Approximate values: calculated results with some random noise added.

The approximate r2SCAN (Ansatz, relaxing) functional places the ΔE_seg per defect for a Σ7(123) grain boundary in W with C in hole 1 at -2.31 eV.
According to approximate r2SCAN+rVV10 with HSE06 band edges, the conduction band step from SiGe to BiFeO3 for BiFeO3(11-20) on SiGe(110) equals about -0.5 eV.
Result for single-layer h-BN contacted by Y(0001), approximate r2SCAN+rVV10 level, W_ad (unrelaxed): about 1.5 J m-2.
The approximate HSE06 hybrid DFT E(-/+) - E_VBM for the fluorine-magnesium pair (F_C–Mg_Si) in 4H-SiC (P6_3mc, hexagonal) is 1.8 eV.
Within the approximate r2SCAN meta-GGA approximation, the minimum energy found with respect to the nearest pair for charge 0 and defect–defect distance 3.56 Å for the magnesium-vacancy pair (Mg_Ti–V_O) in rutile TiO2 (remark: sensitive to the host's soft mode) takes the value about 0.43 eV.
Evaluating the conduction band step from CaSe to SrF2 for Fm-3m SrF2(111) on Fm-3m CaSe(100) with approximate r2SCAN+rVV10 with HSE06 band edges gives 1.3 eV.
For the valence band step from Al0.3125Ga0.6875Sb to InAs for the InAs/Ga0.6875Al0.3125Sb heterojunction (substrate: GaSb(001)), the approximate HSE06+SOC value is -0.53 eV.
Density functional theory with approximate HSE06 hybrid DFT puts the metastable E_CBM - E(+/2+) for the lutetium-strontium pair (Lu_Hf–Sr_Hf) in monoclinic HfO2 (P2_1/c, monoclinic) (remark: the host may rearrange around Lu_Hf–Sr_Hf(+2)) at 5.3 eV.
For substitutional B on Ge or Si sites at the Ge/Si(001) interface (1.69×10¹⁴/cm²), approximate HSE06 hybrid DFT gives the ΔE_seg (bulk Si → interface) as about -0.4 eV.
Question: For S migration by the vacancy mechanism in SnO (P4/nmm, tetragonal, on O's site, paired with a vacancy of O, charge 0) (remark: The lowest form's or the saddle's largest moves, in the smaller cell and then in HSE06, add up to over 0.8 Å, so HSE06's value is less sure), what is the energy of the highest-lying transition state in which the impurity atom moves in approximate r2SCAN meta-GGA? Answer: about 1.0 eV.
For the E(0/+) - E_VBM for the boron-zinc pair (B_Si–Zn_Si) in Si-I (remark: at or just beyond a band edge in HSE06), the approximate HSE06 hybrid DFT value is 0.1 eV.
We consider the tantalum-zirconium pair (Ta_Hf–Zr_Hf) in monoclinic HfO2, for which the approximate r2SCAN meta-GGA minimum energy found with respect to the nearest pair for charge +1 and defect–defect distance 4.54 Å is about 0.07 eV.
